These calculated values have been blurred a little, so none is exact

- hexagonal La2O3, +2 state of Ca_i: approximate r2SCAN hopping barrier for long-range diffusion (within the (0 0 1) plane) 1.39 eV
- α-quartz SiO2 [P3221], Mg on Si's site next to interstitial K: approximate HSE06 pair binding energy at total charge 0 1.59 eV